ML-r²SCAN+rVV10 gives InSe (0001) (R3m) with a HgCdTe₂ (001) (P4̄m2) [zincblende (100)] overlayer, lattice match 2 (remark: this method failed a lab check) a work of separation of 0.21 J/m². ML-r²SCAN+rVV10 predicts that TbPO₄ (110) (I4₁/amd) with a Cu₂CdSiS₄ (010) (Pmn2₁) overlayer (remark: this method failed a lab check) has a work of separation of 0.47 J/m². ML-r²SCAN+rVV10 predicts that HfRu (110) (Pm3̄m) with a Sm₂O₂S (0001) (P3̄m1) overlayer (remark: this method failed a lab check) has a work of separation of 2.23 J/m². ML-r²SCAN+rVV10 predicts that Mg₃Nb₆O₁₁ (101̄0) (P3̄m1) with a XeF₄ (100) (P2₁/c) overlayer (remark: this method failed a lab check) has a work of separation of 4.30 J/m². ML-r²SCAN+rVV10 predicts that I4/mmm SrO2(001) on I4/mmm Ca2ZnN2(001) (remark: this method failed a lab check) has a work of separation of 0.77 J/m². ML-r²SCAN+rVV10 predicts that Im-3m Na(100) on Pm-3m RuAl(100) (remark: this method failed a lab check) has a work of separation of 1.79 J/m². ML-r²SCAN+rVV10 predicts that R-3m PtCoO2(0001) on I-43d Bi4Si3O12(110) (remark: this method failed a lab check) has a work of separation of 2.25 J/m². ML-r²SCAN+rVV10 gives Fm-3m PbF2(110) on I4/mmm Mn2Au(103) (remark: this method failed a lab check) a work of separation of 1.10 J/m².